Estimates from a network trained on simulations for real and hypothetical materials:

formula; space group; functional; stiffness coefficient c33 [GPa]
Y2C5; P21/c; ML-r²SCAN; 215